Machine-learning estimates, not calculations

| Compound | Symmetry | Case | Functional | Result |
|---|---|---|---|---|
| hafnon (HfSiO4) | - | Sc replacing Si next to a F interstitial defect | estimated HSE06 | binding energy (positive if they attract) (Fermi level at the conduction band's bottom) 0.19 eV |
| CuAu-I ordered InGaAs2 | P-4m2 | W on Ga's site next to Y on In's site, an ordered alloy | ML-predicted HSE06 | binding energy (positive if they attract) (between neutral defects) 0.03 eV |
| monoclinic HfO2 | P21/c | Mg on Hf's site next to interstitial Ni | surrogate HSE06 | binding energy (positive if they attract) (Mg_Hf(-2) + Ni_i(0) → Mg_Hf–Ni_i(-2)) 0.77 eV |
| antiferrodistortive SrTiO3 | - | B replacing Sr next to Ga replacing O | surrogate HSE06 | binding energy (positive if they attract) (between neutral defects) 2.31 eV |
| β-Ga2O3 | - | Mg replacing Ga next to P replacing O | surrogate HSE06 | binding energy (positive if they attract) (Mg_Ga(0) + P_O(+5) → Mg_Ga–P_O(+5)) 2.41 eV |
| wurtzite GaN | P63mc, No. 186 | In replacing Ga next to La replacing Ga | surrogate HSE06 | binding energy (positive if they attract) (Fermi level at the conduction band's bottom) -0.04 eV |
| 4H-SiC | P63mc | O on Si's site next to S on C's site | surrogate HSE06 | binding energy (positive if they attract) (O_Si(0) + S_C(+1) → O_Si–S_C(+1)) 2.88 eV |
| beta-Si3N4 | - | Na replacing Si next to Zr replacing Si | estimated HSE06 | binding energy (positive if they attract) (Na_Si(-2) + Zr_Si(0) → Na_Si–Zr_Si(-2)) 0.42 eV |